Crystal, Functional, Remark, Estimated Tauc gap energy ET [eV]
a-Se0.46Ga0.29Ti0.25, ML-r2SCAN with HSE06's shift, a learned potential made the glass; this method failed a lab check, 1.81
a-Te0.65Sb0.19In0.16, ML-r2SCAN with HSE06's shift, a learned potential made the glass; this method failed a lab check, 0.76
amorphous Zn81W10Ga9 oxide, ML-r2SCAN with HSE06's shift, a learned potential made the glass; this method failed a lab check, 3.02
a-Te0.46Al0.24Bi0.21W0.09O1.86, ML-r2SCAN with HSE06's shift, a learned potential made the glass; this method failed a lab check, 3.76
amorphous Hf60Lu40 oxynitride with 30% N, ML-r2SCAN with HSE06's shift, a learned potential made the glass; this method failed a lab check, 3.66
a-AlLaOx (Al:La = 82:18), ML-r2SCAN with HSE06's shift, a learned potential made the glass; this method failed a lab check, 6.24
amorphous Y76Ti24 oxide, ML-r2SCAN with HSE06's shift, a learned potential made the glass; this method failed a lab check, 4.57
amorphous silicon aluminum boron oxynitride (Si0.54Al0.26B0.2O0.691N0.719), ML-r2SCAN with HSE06's shift, a learned potential made the glass; this method failed a lab check, 5.09
amorphous Nb18As48Te34, ML-r2SCAN with HSE06's shift, a learned potential made the glass; this method failed a lab check, 0.99
amorphous Al56Li26La18 oxide, ML-r2SCAN with HSE06's shift, a learned potential made the glass; this method failed a lab check, 5.99
amorphous Si58B42 oxynitride with 10% N, ML-r2SCAN with HSE06's shift, a learned potential made the glass; this method failed a lab check, 6.33
amorphous silicon hafnium oxynitride (Si0.56Hf0.44O1.581N0.279), ML-r2SCAN with HSE06's shift, a learned potential made the glass; this method failed a lab check, 4.85
a-Nb0.69P0.31Ox, ML-r2SCAN with HSE06's shift, a learned potential made the glass; this method failed a lab check, 4.20
a-Si0.77La0.2P0.03Ox, ML-r2SCAN with HSE06's shift, a learned potential made the glass; this method failed a lab check, 6.61
amorphous Si57Hf43 oxynitride with 18% N, ML-r2SCAN with HSE06's shift, a learned potential made the glass; this method failed a lab check, 4.73
amorphous silicon yttrium boron aluminum oxynitride (Si0.53Y0.22B0.14Al0.11O1.177N0.392), ML-r2SCAN with HSE06's shift, a learned potential made the glass; this method failed a lab check, 5.17
amorphous zirconium hafnium oxynitride (Zr0.89Hf0.11O1.769N0.154), ML-r2SCAN with HSE06's shift, a learned potential made the glass; this method failed a lab check, 4.11
amorphous silicon barium zirconium oxynitride (Si0.68Ba0.18Zr0.14O1.235N0.39), ML-r2SCAN with HSE06's shift, a learned potential made the glass; this method failed a lab check, 4.36
amorphous Sb21Si10Ge6Te63, ML-r2SCAN with HSE06's shift, a learned potential made the glass; this method failed a lab check, 0.81
a-Te0.64Ge0.17Sn0.11Si0.08, ML-r2SCAN with HSE06's shift, a learned potential made the glass; this method failed a lab check, 0.47
amorphous tungsten hafnium oxynitride (W0.51Hf0.49O0.817N1.129), ML-r2SCAN with HSE06's shift, a learned potential made the glass; this method failed a lab check, 2.89
a-Ti0.43Al0.31Ta0.26O1.98, ML-r2SCAN with HSE06's shift, a learned potential made the glass; this method failed a lab check, 4.26
a-Te0.47Ag0.27Ge0.26, ML-r2SCAN with HSE06's shift, a learned potential made the glass; this method failed a lab check, 0.40
amorphous Si70Al30 oxide, ML-r2SCAN with HSE06's shift, a learned potential made the glass; this method failed a lab check, 6.65
a-Ta0.56Al0.28Si0.16O2.14, ML-r2SCAN with HSE06's shift, a learned potential made the glass; this method failed a lab check, 4.90
amorphous Si52Se48, ML-r2SCAN with HSE06's shift, a learned potential made the glass; this method failed a lab check, 1.94
amorphous Al46Nb29Ti25 oxide, ML-r2SCAN with HSE06's shift, a learned potential made the glass; this method failed a lab check, 4.24
amorphous Ti58Hf18B15Nb9 oxide, ML-r2SCAN with HSE06's shift, a learned potential made the glass; this method failed a lab check, 4.13
a-Ti0.53Te0.47Ox, ML-r2SCAN with HSE06's shift, a learned potential made the glass; this method failed a lab check, 3.61
a-Si0.91Al0.09Ox, ML-r2SCAN with HSE06's shift, a learned potential made the glass; this method failed a lab check, 7.53
a-Ge0.36Sb0.36Te0.28, ML-r2SCAN with HSE06's shift, a learned potential made the glass; this method failed a lab check, 0.27
a-Ti0.7Hf0.3Ox, ML-r2SCAN with HSE06's shift, a learned potential made the glass; this method failed a lab check, 4.10